{"compound": "RhSiTe4", "space_group": "Pmm2", "method": "ML-hybrid DFT (HSE06)", "estimated energy gap [eV]": 0.00}
{"compound": "MnGe", "space_group": "R-3m", "method": "ML-DFT (r2SCAN)", "compression modulus [GPa]": 79}